Estimated by a model fitted to DFT

{"formula": "Im-3m Nb(111) on Fm-3m MgO(100)", "xc": "surrogate r2SCAN+rVV10", "remark": "this method failed a lab check: work of separation", "separation work [J/m2]": 0.97}
{"formula": "AlGaAs₂(001) [zincblende (100)]/ZnCr₂O₄(100) junction", "xc": "surrogate r2SCAN+rVV10", "separation work [J/m2]": 1.74}